Approximate values from a learned model for possibly hypothetical materials

| crystal | space group | case | method | remark | result |
|---|---|---|---|---|---|
| Nb2Pt9Cu | P4/mmm, tetragonal | - | ML-DFT-r2SCAN | - | degree of transport spin polarisation 6 % |
| CrRh6In5 | Cmmm, orthorhombic | - | ML-DFT-r2SCAN | - | maximum sphere-projected spin moment 3.44 μB |
| Ba3OTe2 | Pnma | at 300 K | ML-r²SCAN+rVV10 | - | median free path of the heat carriers 16.6 nm |
| Cu2AlSe3 | Imm2, orthorhombic | - | ML-r²SCAN+rVV10 | - | Fermi velocity vF (rms) 3.44 ×10⁵ m/s |
| Sr3Mg2Cu2P4 | P-3m1, trigonal | - | ML-r²SCAN + SOC | - | VB spin splitting 0.00 meV |
| RbPbBrCl2 | P4/mbm | - | ML-r²SCAN+rVV10 | - | ΔE(VB1–VB2) 1.270 eV |
| Fe(110)/NbC(110) | - | - | ML-r²SCAN+rVV10 | this method failed a lab check | adhesion energy Wad (capped at twice the metal's surface energy) 4.52 J m-2 |
| Ta3W2B12 | Cmmm, orthorhombic | - | ML-DFT-r2SCAN | - | hydrostatic bulk modulus 310 GPa |
| Ba2SrIr3O12 | R-3m | - | ML-DFT-r2SCAN | - | maximum sphere-projected spin moment 0.76 μB |
| TiV3Sb7O14 | R3m, rhombohedral | - | ML-r²SCAN+U+rVV10 | - | atomic volume 15.1 A^3/atom |
| Co8Rh4Ge | I-4, tetragonal | - | ML-DFT-r2SCAN | - | magnetic moment 1.393 Bohr magnetons per atom |
| Sc3ZrTe4 | P4/mmm, tetragonal | - | ML-r²SCAN+rVV10 | - | magnetic moment 0.000 Bohr magnetons per atom |
| PdSb3 | Cmmm, orthorhombic | - | ML-r²SCAN+rVV10 | - | cohesive energy with SOC 3.32 eV per atom |
| Au7Bi | Fm-3m, cubic | neutral gold vacancy, Au-rich growth conditions | ML-DFT-r2SCAN | - | net moment change 0.00 μB |
| YRh2 on Ge(111) | - | - | ML-r²SCAN with HSE06 band edges | this method failed a lab check | p-type barrier height 0.17 eV |
| ZnB12H12 | C2/c, monoclinic | - | ML-DFT-r2SCAN | - | calculated density 1.55 g/cm3 |